formula & theory & remark & barrier height ΦBn [eV] \\
\hline
film of VGe2 on InGaAs2 (001) & ML-r2SCAN with HSE06 band edges & this method failed a lab check & -0.07 \\
YIr2 on GaN(0001) & ML-r2SCAN with HSE06 band edges & this method failed a lab check & 1.16 \\
film of LaSi on Ga2AsSb (110) & ML-r2SCAN with HSE06 band edges & this method failed a lab check & 0.08 \\
film of Hf3Ge2 on ZnTe (001) & ML-r2SCAN with HSE06 band edges & this method failed a lab check & 1.28 \\
YZn on GaN(10-10) & ML-r2SCAN with HSE06 band edges & this method failed a lab check & 0.88 \\
film of Zr5Ge3 on CdZnTe2 (001) & ML-r2SCAN with HSE06 band edges & this method failed a lab check & 0.71 \\
W2B on SiGe(110) & ML-r2SCAN with HSE06 band edges & this method failed a lab check & 0.60 \\
film of ScIr on ZnO (0001) & ML-r2SCAN with HSE06 band edges & this method failed a lab check & -0.73 \\
MgY on β-Ga2O3(100) & ML-r2SCAN with HSE06 band edges & this method failed a lab check & 0.03 \\
Ni2B on CdS(000-1) & ML-r2SCAN with HSE06 band edges & this method failed a lab check & 0.43 \\
film of NbGa3 on CdTe (001) & ML-r2SCAN with HSE06 band edges & this method failed a lab check & 0.33 \\
film of NbPt2 on Ge (111) & ML-r2SCAN with HSE06 band edges & this method failed a lab check & 0.66 \\
film of IrGe on AlGaSb2 (001) & ML-r2SCAN with HSE06 band edges & this method failed a lab check & 0.48 \\
NbGa3 on Si(111), with segregated As & ML-r2SCAN with HSE06 band edges & this method failed a lab check & 0.40 \\
film of Ti2Ga3 on O-terminated diamond (111) & ML-r2SCAN with HSE06 band edges & this method failed a lab check & 3.42 \\
film of Nb5Si3 on InGaP2 (110) & ML-r2SCAN with HSE06 band edges & this method failed a lab check & 0.75 \\